Predictions of a model fitted to DFT for real and hypothetical materials

WRuIr6 (space group P4/mmm); ML-DFT (r2SCAN); resistivity at 300 K 12.6 μΩ cm
tetragonal Ga8ZnAg5 (space group #82); ML-DFT (r2SCAN); resistivity at 300 K 31.9 μΩ cm
Ba2Ni3Si5 (space group Ibam); ML-DFT (r2SCAN); resistivity at 300 K 55 μΩ cm
tetragonal Fe3Mn3SiGe2 (space group #87); ML-DFT (PBEsol); resistivity at 300 K 58 μΩ cm
tetragonal Pb5Zr4Ba6S2 (space group #139); ML-DFT (r2SCAN); resistivity at 300 K 120 μΩ cm
KRu2Sb2 (space group I4/mmm); ML-DFT (r2SCAN); resistivity at 300 K 31.4 μΩ cm
tetragonal Re32V7TiGe28C4 (space group #139); ML-DFT (PBEsol); resistivity at 300 K 77 μΩ cm
cubic Ir3ScB (space group #221); ML-PBEsol with spin–orbit coupling; resistivity at 300 K 30.1 μΩ cm
NaCl-type thorium monosulfide; ML-PBEsol with spin–orbit coupling; resistivity at 300 K 15.3 μΩ cm
rhombohedral Ir4Ti3HfGeSb3 (space group #160); ML-DFT (r2SCAN); resistivity at 300 K 162 μΩ cm
orthorhombic In2GeN (space group #71); ML-PBEsol with spin–orbit coupling; resistivity at 300 K 30.0 μΩ cm
SnRhB (space group Pnma); ML-DFT (r2SCAN); resistivity at 300 K 31.5 μΩ cm